Surrogate-model predictions

C (space group Fd-3m), vacancy of C next to interstitial Ni; ML-predicted HSE06 hybrid DFT (remark: shallow levels aren't counted); (-/2-) CTL above the VBM: 4.8 eV
hexagonal La2O3 (space group P-3m1), N on O's site next to interstitial Mn; ML-predicted HSE06 hybrid DFT (remark: shallow levels aren't counted); (4+/3+) CTL above the VBM: 1.58 eV
HfZrO4 (space group Pc), Mn on Hf's site next to Y on Zr's site, an ordered alloy; ML-predicted HSE06 hybrid DFT (remark: shallow levels aren't counted); (-/2-) CTL above the VBM: 2.08 eV
cubic In₂O₃, oxygen–sodium defect pair (Oᵢ–Na_In); ML-HSE06 hybrid DFT (remark: shallow levels aren't counted); (2+/+) CTL above the VBM: 0.43 eV
HfSiO4 (space group I41/amd), Be on Hf's site next to In on Hf's site; estimated HSE06 hybrid DFT (remark: shallow levels aren't counted); (+/0) CTL above the VBM: 0.48 eV
quartz (SiO₂) (space group P3₂21, #154), fluorine–arsenic defect pair (F_O–As_O); ML-predicted HSE06 hybrid DFT (remark: shallow levels aren't counted); (2+/+) CTL above the VBM: 1.48 eV
α-quartz GeO2 (space group P3121), F on O's site next to Na on Ge's site; ML-HSE06 hybrid DFT (remark: shallow levels aren't counted); (-/2-) CTL above the VBM: 2.59 eV
4H-SiC, oxygen–chlorine defect pair (O_C–Cl_C); ML-HSE06 hybrid DFT (remark: shallow levels aren't counted); (2+/+) CTL above the VBM: 2.06 eV
monoclinic HfO2 (space group P21/c), B on Hf's site next to In on Hf's site; ML-predicted HSE06 hybrid DFT (remark: shallow levels aren't counted); (0/2-) CTL above the VBM: 1.38 eV
ZnGaInO₄ (space group P2/m, #10), phosphorus–aluminum defect pair (P_Zn–Al_In), an ordered alloy; ML-estimated HSE06 hybrid DFT (remark: shallow levels aren't counted); (3+/+) CTL above the VBM: 2.33 eV
corundum (Al₂O₃), tungsten–tin defect pair (W_Al–Sn_Al); surrogate HSE06 hybrid DFT (remark: shallow levels aren't counted); (3-/4-) CTL above the VBM: 8 eV
Si2N2O (space group Cmc21), B on Si's site next to interstitial vanadium (V, which isn't a vacancy); estimated HSE06 hybrid DFT (remark: shallow levels aren't counted); (-/2-) CTL above the VBM: 6.22 eV